Estimates from a network trained on simulations.

compound	symmetry	case	theory	ionization potential [eV]
CdHgTe2	#115	(112) facet	ML-r²SCAN+rVV10	5.31
CsCdAlTe3	#20	(110) facet	ML-r²SCAN+rVV10	4.60
NaCs2ScF6	#225	(100) facet	ML-DFT-r2SCAN	7.11
Ba3Ti2Nb2O12	#160	(0001) facet	ML-DFT-r2SCAN	5.27
Na4SeS	#123	(201) facet	ML-DFT-r2SCAN	4.18
Li2FeO4	Fd-3m	(111) surface	ML-r²SCAN+rVV10	5.36
Ti2TeO5	#62	(013) facet	ML-DFT-r2SCAN	6.00
BaSrSi2O6	P-1	(02-1) surface	ML-DFT-r2SCAN	5.81
BaY2ZrTe6	#162	(10-11) facet	ML-r²SCAN+rVV10	5.26
Li16Zn2Mo5Pb6O33	P213	(100) surface	ML-DFT-r2SCAN	5.11
GaAsSeS3	P1	(001) surface	ML-r²SCAN+rVV10	6.13
ZnIn4P4S	#160	(0001) facet	ML-DFT-r2SCAN	5.48
C17H17NO5	#2	(001) facet	ML-r²SCAN+U	5.39
Fr4IBr3	#65	(131) facet	ML-r²SCAN+rVV10	5.31
LiGaCr4O8	#216	(331) facet	ML-DFT-r2SCAN	4.62
SrPtGe4O10	#130	(001) facet	ML-DFT-r2SCAN	3.47
SrZnCo2O5	#11	(100) facet	ML-DFT-r2SCAN	3.22
K4Be3O5	#15	(001) facet	ML-DFT-r2SCAN	3.05
Li2Ge2Te3	#8	(20-1) facet	ML-DFT-r2SCAN	4.55
CaAs4	#92	(110) facet	ML-r²SCAN+rVV10	4.48
Rb4CaO3	Imm2	(010) surface	ML-r²SCAN+rVV10	1.83
YZn3As3	P63/mmc	(21-30) surface	ML-DFT-r2SCAN	4.44
SrCaSb2S4F2	#4	(001) facet	ML-r²SCAN+rVV10	5.77
SeO(PO4)	#62	(101) facet	ML-DFT-r2SCAN	8.31